Approximate values from a learned model for materials that may not exist:

With ML-r2SCAN+rVV10, we obtain for Ni(001)/B-terminated Ta₂B(001) (remark: this method failed a lab check) an ideal work of separation (W_sep) of 5.20 J m⁻².
Calculations on MnZr4N5 (I4/m) with ML-r²SCAN yield a ΔEf of -1.70 eV per atom.
Calculations on an YB₁₂/3C-SiC(100) Schottky junction with ML-r2SCAN with HSE06 band edges (remark: this method failed a lab check) yield a Schottky barrier to the conduction band of 0.48 eV.
Calculations on cubic MgPd(110) on orthorhombic PdF₄(010), lattice match 3 with ML-r2SCAN+rVV10 (remark: this method failed a lab check) yield a separation work of 5.09 J m⁻².
With ML-HSE06+SOC, we obtain for the GaAs₀.₃₇₅Sb₀.₆₂₅/InP interface, (110) orientation, at the in-plane lattice constant of GaSb (remark: this method failed a lab check) an Ev(first layer) - Ev(second layer) of 0.76 eV.
With ML-HSE06+SOC, we obtain for the ZnS₀.₆₈₇₅Te₀.₃₁₂₅/In₀.₆₂₅Ga₀.₃₇₅P interface, (001) orientation, at the in-plane lattice constant of Si₀.₆₂₅Ge₀.₃₇₅ (remark: this method failed a lab check) an Ev(first layer) - Ev(second layer) of -0.10 eV.
Calculations on Cd diffusion via vacancies in cadmium gallium tin arsenide (CdGa₂SnAs₄) (I-42m, no. 121) (ion charge: 2, path: the easiest) with ML-HSE06 on a learned potential's paths yield a diffusion barrier of 1.85 eV.
Calculations on BaSeCNCl (P2₁/m, no. 11) with ML-r²SCAN yield a mh of 2.32 m0.
With ML-r²SCAN, we obtain for melt-quenched amorphous Ge₄₆S₃₅Sb₁₉ (remark: a learned potential made the glass) a static dielectric constant ε0 of 23.2.
With ML-HSE, we obtain for the La_Sr defect in strontium copper oxide (Sr₄Cu₂O₇) (P2₁/c, no. 14) (remark: further charges may be stable) a (1+/0) CTL above the VBM of 1.58 eV.
With ML-HSE, we obtain for the Hᵢ defect in SrTeSe₂ (Pm, no. 6) (remark: further charges may be stable) a (1+/0) CTL above the VBM of 0.95 eV.
Calculations on melt-quenched amorphous S₃₃Se₃₂Ge₁₉Al₁₆ with ML-HSE (remark: a learned potential made the glass) yield a predicted bandgap energy with band tails omitted of 2.67 eV.
Calculations on La2CuTiO6 (P21/c) with ML-r2SCAN and HSE06 yield a clamped-ion dielectric permittivity ε(∞) of 4.99.
With ML-r²SCAN, we obtain for WFe2B (Cmcm) an average linear thermal expansion coefficient at room temperature of 6.7 10⁻⁶/K.
Calculations on the (10-2) surface of Rb2Ge6O13 (C2/m) with ML-r²SCAN yield an E_surf of 0.86 J m⁻².
With ML-r²SCAN, we obtain for Pd₇CuFe₁₄Al₅Dy₂ (I4/mmm, no. 139) a Drude plasma energy ħΩ_p of 3.61 eV.